Rough figures, taken from calculations and perturbed at random

beta-Ga2O3, Cl at a site normally held by O in the first coordination shell of a single Ti atom replacing Ga by approximate HSE06 -> binding energy (positive if they attract) (Fermi level at the conduction band's bottom) 0.27 eV
m-HfO2, C-on-O substitution directly beside an interstitial F atom by approximate HSE06 (remark: C_O–F_i(+4) can rearrange into a lower defect; C_O–F_i can rearrange into a lower defect; F_i can rearrange into a lower defect) -> binding energy of the pair in charge state +4 3.22 eV